Surrogate-model predictions

Compound	Method	Remark	Work of separation [J/m²]
AgScSe2 (10-10)/Bi2Te2Se (0001)	ML-r²SCAN+rVV10	-	0.3
LiZn (111)/K2PtS2 (001)	ML-r²SCAN+rVV10	this method failed a lab check: work of separation	0.7
RbCl (110)/SiC (110) (F-43m)	ML-r²SCAN+rVV10	-	0.6
Pmmn Cu3Ge(001) on P4/mmm MnPt(110)	ML-r²SCAN+rVV10	-	2.9
TaIrTe4 (001)/Sb2Te2Se (0001)	ML-r²SCAN+rVV10	this method failed a lab check: work of separation	0.3
TiAl (110)/ScAuSn (100)	ML-r²SCAN+rVV10	this method failed a lab check: work of separation	2.5
Tm (10-10)/LaCuOS (001)	ML-r²SCAN+rVV10	this method failed a lab check: work of separation	3
NbAu2 (11-20)/K2SiF6 (110)	ML-r²SCAN+rVV10	this method failed a lab check: work of separation	0.9
CdBr2 (0001)/MgTi2O5 (001)	ML-r²SCAN+rVV10	-	0.3
Fe3O4 (110)/MgAg (110)	ML-r²SCAN+rVV10	-	1.7
Pm-3m CsPbF3(110) on Fm-3m AgBr(100)	ML-r²SCAN+rVV10	-	0.4
Ba2BiSbO6 (10-14)/CaO (100)	ML-r²SCAN+rVV10	-	0.8
Y2Si2O7 (110) (thortveitite type)/Cu3Au (111) interface	ML-r²SCAN+rVV10	this method failed a lab check: a work of adhesion's change between two substrates	0.9
P43212 ZnP2(001) on Cmc21 Y3GaO6(110)	ML-r²SCAN+rVV10	-	0.8
AgMg(110) on Mo2B(101) (CuAl2 structure)	ML-r²SCAN+rVV10	this method has passed no lab check, and failed one on pairs that react	2.8
Ru5Si3 (100)/KLaTe2 (0001)	ML-r²SCAN+rVV10	this method failed a lab check: work of separation	0.5
Zr3AlN (001)/YSi (001)	ML-r²SCAN+rVV10	-	2.1
Co-terminated CoSi (111) (FeSi type)/Al (001) interface	ML-r²SCAN+rVV10	this method has passed no lab check, and failed one on pairs that react	2.7
NbIr (110)/BaZnF4 (110)	ML-r²SCAN+rVV10	this method failed a lab check: work of separation	1.6
Ag (111)/NiB (111)	ML-r²SCAN+rVV10	-	2.3
ScSi (010)/Rh (100)	ML-r²SCAN+rVV10	-	4.7
Fm-3m TiN(100) on P42/mmc PtS(110)	ML-r²SCAN+rVV10	this method failed a lab check: work of separation	1.6
Ti2InN (0001)/MgAg (111)	ML-r²SCAN+rVV10	-	3
Pm-3m KZnF3(110) on P43212 Cu2S(101)	ML-r²SCAN+rVV10	-	0.6
TaSb2 (10-1)/cubic HfO2 (111)	ML-r²SCAN+rVV10	this method failed a lab check: work of separation	0.3
BaB2O4 (11-20)/Cs2O (0001)	ML-r²SCAN+rVV10	-	0.3
Al (100)/YSe (100)	ML-r²SCAN+rVV10	-	1.6
P-3m1 PdTe2(0001) on Pnma PdSi(011)	ML-r²SCAN+rVV10	-	1.3
CaMg2As2 (0001)/cubic ZnS (111)A	ML-r²SCAN+rVV10	-	0.7
SrRuO3 (010)/HoTl (110)	ML-r²SCAN+rVV10	-	4.4
Pr (0001)/KErTe2 (10-14)	ML-r²SCAN+rVV10	this method failed a lab check: work of separation	1.2
Cr2AlC (0001)/trigonal SiO2 (01-11)	ML-r²SCAN+rVV10	this method failed a lab check: work of separation	2.4